Estimates, from a fitted model

For each compound: ML-estimated bulk modulus [GPa]; ML-estimated polycrystalline shear modulus [GPa]
Sc2ZrO5, 169 84
Nd0.75Er0.25, 36.0 18.1
cubic Gd2Hf2Bi7 (No. 227), 60 25.2
EuCo1.58Ni0.42As2, 55 41.2
Al0.8722Ge0.0178B2, 169 114
In3O, 52 19.9
Rh4Te5, 88 37.6
ZnRu, 186 83
Mn0.99Fe0.01CoGe, 119 59
SrSb3O8, 104 46.7
Fe3O1.6S0.4, 141 54
Zr3SiC2, 174 123
La3Ge2, 54 27.4
Pd2Cr3N, 207 88
YGa10Pd2, 90 38.0
Dy2Ti2S7, 87 40.8
Ba13O2, 9.2 4.69
Ta1.7Sn0.3N0.86, 260 112
MgSb2, 34.5 15.3
Mn0.98Co0.02, 126 73
AlFeMoRu, 229 101
YZnCdSb3O7, 67 29.0
CeGe2In7, 56 19.6
cubic KSe6 (No. 221), 13.9 7.8
CaRu(BO3)2, 126 56
RbNiI3, 15.7 7.0
LiCr4GaO8, 189 80
SrSi2Fe2, 80 57
HfZrSbPd, 129 53
Al2Ir5Ru3O19, 284 104
tetragonal NdFeAsO0.8F0.2 (No. 129), 97 47.8
DyFe2Si2, 132 72